Machine-learning estimates, not calculations

With ML-HSE06, we obtain for a Be–Re defect pair (Be_i–Re_In) in CuAu-type InGaAs2 (an ordered alloy) (remark: shallow levels aren't counted) an ε(+/0) − Ev of 0.56 eV.
Calculations on Pt on Si's site next to interstitial Cr in diamond cubic Si (space group Fd-3m) with ML-predicted HSE06 (remark: shallow levels aren't counted) yield an ε(+/0) − Ev of 0.36 eV.